Crystal	Symmetry	System	Method	Remark	Result
KAgHfS3	P21/m	neutral S vacancy, S-rich	ML-r2SCAN+rVV10	-	E_form 1.97 eV
orthorhombic Rb₄Sr₂Sb₃NbSe₁₄	Amm2, No. 38	-	ML-r2SCAN	-	incompressibility 18.5 GPa
amorphous 47.9ZrO₂-19.8Ta₂O₅-32.3TiO₂ (mol%)	-	-	ML-r2SCAN+rVV10	a learned potential made the glass	per-atom formation energy -3.34 eV atom⁻¹
Nb(110) on Pt2Si(112) (ThH2 structure)	-	-	ML-r2SCAN+rVV10	this method failed a lab check	W_sep 4.20 J m-2
tetragonal InGa₄As₅	I4̄, No. 82	-	ML-HSE06	-	predicted band-gap energy 1.14 eV
rhombohedral CaPdF₆(011̄2) with a fcc rhodium(100) overlayer	-	-	ML-r2SCAN+rVV10 with HSE06 band edges	this method failed a lab check	n-type Schottky barrier 0.76 eV
skutterudite iridium triarsenide (110) covered by cubic cadmium sulfide (100)	-	-	ML-r2SCAN+rVV10 with HSE06 band edges	-	valence band offset E_v(film) − E_v(substrate) -1.95 eV
InₓGa₁₋ₓSb (x = 0.1875)/indium arsenide heterostructure grown on GaSb(001)	-	-	ML-HSE06 + SOC	this method failed a lab check	conduction band offset E_c(second layer) − E_c(first layer) -0.80 eV
β-Al₀.₇₅In₀.₅Ga₀.₇₅O₃/β-(AlₓGa₁₋ₓ)₂O₃ (x = 0.125) heterostructure grown on β-Al₀.₇₅Ga₁.₂₅O₃(001)	-	-	an ML model of a dielectric-dependent hybrid + SOC	this method failed a lab check	conduction band offset E_c(second layer) − E_c(first layer) 0.24 eV
Mn2ScNbO6	R3	-	ML-r2SCAN+U	-	incompressibility 170 GPa
tetragonal NaLaMo₂O₈	I4̄, No. 82	Na/La site exchange, charge: 0	ML-r2SCAN	-	swap energy ΔE_swap for two nearby atoms 1.49 eV
monoclinic YCuS₂	P2₁/c, No. 14	interstitial hydrogen atom, at the defect's most favorable μ limit	ML-r2SCAN with HSE06 band edges	further charges may be stable	formation energy with the Fermi level at midgap 1.81 eV
monolayer SnSe2 on Au(110)	-	-	ML-r2SCAN+rVV10 with HSE06 band edges	this method failed a lab check	n-type Schottky barrier 0.03 eV
amorphous 82ZnO·13BaO·5ZrO₂	-	-	ML-r2SCAN+rVV10	a learned potential made the glass	modulus of elasticity in tension 75 GPa
amorphous Ga₀.₈Y₀.₂O₁.₅ on top of gallium nitride	-	-	ML-r2SCAN with hybrid band edges	a learned potential made the glass; this method failed a lab check	conduction band offset (insulator relative to the semiconductor) 0.61 eV
amorphous Si85Ta10Co5 oxide	-	-	ML-HSE06	a learned potential made the glass	predicted E_g (with band tails) 5.59 eV
orthorhombic Si₄TeS₃	Pmn2₁, No. 31	-	ML-r2SCAN+rVV10	-	incompressibility 34.0 GPa
antiperovskite Na₃OCl(100) with a hexagonal Zr₅Ge₃(0001) overlayer, coincidence cell 2	-	-	ML-r2SCAN+rVV10 with HSE06 band edges	this method failed a lab check	n-type Schottky barrier 0.13 eV
NaCoTiO4	P21/m	(10-1) surface	an ML model of the study of adsorption in HSE06+D4 (starting from r2SCAN+rVV10's structures)	-	S adsorption energy (HSE06+D4) 0.18 eV
rhombohedral Ba₃ZrNiO₆	R3̄c, No. 167	-	ML-HSE06	-	predicted band-gap energy 4.63 eV
amorphous Si37As16Se35Te12	-	-	ML-r2SCAN with HSE06's shift	a learned potential made the glass; this method failed a lab check	predicted optical gap E_opt from Tauc extrapolation 1.71 eV
Ni₃Y on top of amorphous hafnium oxide	-	-	ML-r2SCAN	a learned potential made the glass	ideal work of separation with unrelaxed surfaces 2.96 J m-2
amorphous Mg39Sb38La23 oxide	-	-	ML-HSE06	a learned potential made the glass	predicted E_g (with band tails) 4.31 eV
Si₀.₂₁₈₇₅Ge₀.₆₈₇₅Sn₀.₀₉₃₇₅/Si₁₋ₓGeₓ (x = 0.34375) heterostructure grown on Si₀.₇₅Ge₀.₂₅(001)	-	-	ML-HSE06 + SOC	this method failed a lab check	conduction band offset E_c(second layer) − E_c(first layer) -0.12 eV